Cs3In3Te2S4 (P21/c) was studied in ML-r2SCAN, where its electronic dielectric permittivity ε_el (r2SCAN meta-GGA) equals 4.50.
rhombohedral IO₆Sr₂Tl (#146) was studied in ML-r²SCANh, where its electronic part of the relative permittivity (ε_el) equals 3.70.
Within ML-r2SCAN, triclinic Hf₄O₃₇SZr₁₆ (#1) is found to have an electronic part of the relative permittivity (ε_el) of 5.76.
triclinic BeFe₂O₆PtZn (#1) was studied in ML-HSE06, where its electronic part of the relative permittivity (ε_el) equals 5.11.